Machine-learning estimates, not calculations

Within ML-predicted HSE06, a complex of a N self-interstitial and a substitutional Y impurity at the Ga site in gallium(III) nitride (GaN) is found to have a pairing energy for (Y(Ga)-Nᵢ)⁻ formed from Y(Ga)⁰ + Nᵢ⁻ (positive means attraction) of 0.52 eV.
A complex of interstitial Li and interstitial Fe in alpha-quartz silicon dioxide (space group P3₂21, no. 154) was studied in estimated HSE06, where its pairing energy for (Feᵢ-Liᵢ)⁺ formed from Feᵢ⁰ + Liᵢ⁺ (positive means attraction) equals 0.2 eV.
Within ML-estimated HSE06, a complex of interstitial Fe and a substitutional Li impurity at the Al site in α-aluminum oxide is found to have a pairing energy for Fermi level at the conduction band minimum (positive means attraction) of 0.37 eV.
A complex of a substitutional Te impurity at the C site and a substitutional N impurity at the C site in 4H-silicon carbide was studied in estimated HSE06, where its pairing energy for neutral defects (positive means attraction) equals 0.52 eV.
Within ML-predicted HSE06, a complex of a substitutional Mg impurity at the Ga site and a substitutional Li impurity at the Ga site in gallium(III) phosphide (GaP) is found to have a pairing energy for neutral defects (positive means attraction) of 0.39 eV.
A complex of substitutional Te and substitutional N in germanium (Ge) was studied in ML-estimated HSE06, where its pairing energy for (N(Ge)-Te(Ge))⁺ formed from N(Ge)⁻ + Te(Ge)²⁺ (positive means attraction) equals 1.77 eV.
Within ML-predicted HSE06, a complex of a substitutional Sr impurity at the Si site and a substitutional Ga impurity at the Hf site in hafnon (hafnium orthosilicate) is found to have a pairing energy for (Ga(Hf)-Sr(Si))²⁺ formed from Ga(Hf)⁰ + Sr(Si)²⁺ (positive means attraction) of 1.74 eV.
Within ML-predicted HSE06, a complex of interstitial Cr and interstitial C in polar orthorhombic hafnia (space group Pca2₁, no. 29) is found to have a pairing energy for neutral defects (positive means attraction) of 1.59 eV.
Within ML-estimated HSE06, a complex of interstitial N and a substitutional Si impurity at the Hf site in HZO (HfZrO₄) (space group Pc, no. 7) (ordered alloy) is found to have a pairing energy for neutral defects (positive means attraction) of 1.13 eV.
A vacancy of N next to interstitial Na in beta-Si3N4 (space group P63/m) was studied in ML-HSE06, where its pairing energy for Fermi level at the valence band maximum (positive means attraction) equals -1.23 eV.
Within ML-predicted HSE06, a complex of substitutional Sn and substitutional Cl in diamond (carbon) is found to have a pairing energy for Fermi level at the valence band maximum (positive means attraction) of 0.03 eV.
A complex of a substitutional Lu impurity at the Ga site and a substitutional B impurity at the Ga site in gallium(III) arsenide (GaAs) was studied in ML-predicted HSE06, where its pairing energy for Fermi level in the middle of the gap (positive means attraction) equals 0.15 eV.
Within estimated HSE06, a complex of a substitutional K impurity at the In site and a substitutional Ga impurity at the In site in bixbyite indium(III) oxide is found to have a pairing energy for (Ga(In)-K(In))⁻ formed from Ga(In)⁰ + K(In)⁻ (positive means attraction) of 0.66 eV.
Within ML-HSE06, a complex of interstitial vanadium and a substitutional Ti impurity at the W site in 2H-tungsten diselenide (space group P6₃/mmc, no. 194) is found to have a pairing energy for (Ti(W)-vanadiumᵢ)⁰ formed from Ti(W)²⁻ + vanadiumᵢ²⁺ (positive means attraction) of 1.8 eV.
Within surrogate HSE06, a complex of a substitutional Zr impurity at the Zn site and a substitutional Al impurity at the Zn site in zinc(II) oxide (ZnO) is found to have a pairing energy for Fermi level at the conduction band minimum (positive means attraction) of -0.87 eV.
Within ML-predicted HSE06, Al on Si's site next to Zn on Si's site in zinc-blende SiGe (space group F-43m) (an ordered alloy) is found to have a pairing energy for (Al(Si)-Zn(Si))²⁻ formed from Al(Si)⁻ + Zn(Si)⁻ (positive means attraction) of -0.21 eV.
Within ML-HSE06, a complex of interstitial Ni and a substitutional Si impurity at the O site in hexagonal germania is found to have a pairing energy for (Si(O)-Niᵢ)²⁻ formed from Si(O)²⁻ + Niᵢ⁰ (positive means attraction) of 1.33 eV.
Ga on Sb's site next to interstitial Mn in zinc-blende GaSb (space group F-43m) was studied in estimated HSE06, where its pairing energy for (Ga(Sb)-Mnᵢ)⁺ formed from Ga(Sb)⁻ + Mnᵢ²⁺ (positive means attraction) equals 1.32 eV.
Within surrogate HSE06, a complex of the Te vacancy and a substitutional Mo impurity at the Cd site in cadmium telluride (CdTe) is found to have a pairing energy for Fermi level at the valence band maximum (positive means attraction) of -0.48 eV.
A complex of a substitutional Sn impurity at the In site and a substitutional Sc impurity at the In site in indium(III) phosphide (InP) was studied in surrogate HSE06, where its pairing energy for Fermi level at the valence band maximum (positive means attraction) equals -0.01 eV.
A complex of a substitutional Zn impurity at the B site and a substitutional As impurity at the N site in zinc-blende boron nitride was studied in surrogate HSE06, where its pairing energy for (As(N)-Zn(B))³⁺ formed from As(N)²⁺ + Zn(B)⁺ (positive means attraction) equals 2.64 eV.
A complex of a substitutional Ga impurity at the O site and a substitutional As impurity at the La site in rhombohedral LAO was studied in estimated HSE06, where its pairing energy for (As(La)-Ga(O))⁻ formed from As(La)⁰ + Ga(O)⁻ (positive means attraction) equals 2.18 eV.
Within surrogate HSE06, a complex of a substitutional Li impurity at the La site and a substitutional C impurity at the La site in hexagonal lanthana is found to have a pairing energy for neutral defects (positive means attraction) of 4.18 eV.
A complex of a substitutional Te impurity at the N site and a substitutional F impurity at the O site in sinoite (disilicon dinitride oxide) was studied in ML-estimated HSE06, where its pairing energy for (F(O)-Te(N))⁰ formed from F(O)⁻ + Te(N)⁺ (positive means attraction) equals 1.68 eV.